Estimates from a network trained on simulations for real and hypothetical materials (not calculations):

Task: estimate the ML-r2SCAN+rVV10 with HSE06 band edges result for monoclinic AlNbO4 (001) contacted by β′-TaRu (101) (remark: this method failed a lab check).
Answer: Schottky barrier Φn 0.61 eV

Task: estimate the ML-DFT (r2SCAN) result for tetragonal Ba-Sc-Cu compound Ba2ScCu2 (P4/mbm).
Answer: ħω_p 2.25 eV